Output of a DFT surrogate for possibly hypothetical materials (not simulated directly):

[ML-r2SCAN with HSE06 band edges] PtGe2 on SiGe(001) (remark: this method failed a lab check): ΦBn = 0.87 eV
[ML-r2SCAN with HSE06 band edges] Ta₃Sn/AlGaAs₂(001) metal-semiconductor junction (remark: this method failed a lab check): ΦBn = 0.91 eV
[ML-r2SCAN with HSE06 band edges] MgEr/ZnO(0001) metal-semiconductor junction (remark: this method failed a lab check; 4f levels left out): ΦBn = -0.07 eV
[ML-r2SCAN with HSE06 band edges] Yb₃Ge₅/4H-SiC(0001̄) metal-semiconductor junction (remark: this method failed a lab check): ΦBn = 2.52 eV
[ML-r2SCAN with HSE06 band edges] Zr₂Cu/AlGaAs₂(001) metal-semiconductor junction (remark: this method failed a lab check): ΦBn = 0.71 eV
[ML-r2SCAN with HSE06 band edges] Ta2B on CdS(0001) (remark: this method failed a lab check): ΦBn = -0.23 eV
[ML-r2SCAN with HSE06 band edges] RhPb2 on ZnO(0001) (remark: this method failed a lab check): ΦBn = -0.53 eV
[ML-r2SCAN with HSE06 band edges] VB₂/Si(111) metal-semiconductor junction (remark: this method failed a lab check): ΦBn = 0.56 eV
[ML-r2SCAN with HSE06 band edges] ScNiSi on 3C-SiC(001) (remark: this method failed a lab check): ΦBn = 0.38 eV
[ML-r2SCAN with HSE06 band edges] NiSi/AlGaN₂(101̄0) metal-semiconductor junction (remark: this method failed a lab check): ΦBn = 1.60 eV
[ML-r2SCAN with HSE06 band edges] CaAg/ZnO(101̄0) metal-semiconductor junction (remark: this method failed a lab check): ΦBn = -0.19 eV
[ML-r2SCAN with HSE06 band edges] Nb₃Te/Si(100) metal-semiconductor junction, with segregated Te (remark: this method failed a lab check): ΦBn = 0.36 eV